Estimated by a model fitted to DFT

Compound & Symmetry & Case & Functional & Remark & Result \\
\hline
monoclinic HfO2 & P21/c & Y on Hf's site next to a vacancy of Hf & estimated HSE06 & shallow levels aren't counted & transition level above valence band (-1/-3) 2.16 eV \\
4H-SiC & P63mc & S on the Si sublattice immediately neighbouring Zn substituting for Si & ML-estimated HSE06 & - & E_B (neutral) 4.86 eV \\